Estimated by a model fitted to DFT

Q: What does ML-estimated HSE give for a P substitutional on Hf complexed with a Zr substitutional on Hf in polar orthorhombic HfO₂ in Pca2₁, No. 29 (remark: shallow levels aren't counted)?
A: The (−/3−) CTL above the VBM is 5.08 eV.

Q: What does ML-estimated HSE give for Pd on Si's site next to interstitial Si in diamond cubic Si in Fd-3m (remark: shallow levels aren't counted)?
A: The (0/−) CTL above the VBM is 0.96 eV.

Q: What does ML-predicted HSE give for a C substitutional on Ga complexed with a Zr substitutional on Ga in Ga1 N1 (remark: shallow levels aren't counted)?
A: The (2+/+) CTL above the VBM is 2.67 eV.

Task: estimate the estimated HSE result for Ni on C's site next to P on Si's site in 3C-SiC in F-43m (remark: shallow levels aren't counted).
Answer: (2+/+) CTL above the VBM 0.46 eV